Learned estimates of DFT results for known or invented materials.

crystal, space group, method, optical dielectric constant
Y2BaF8, C2/m, ML-HSE06, 2.37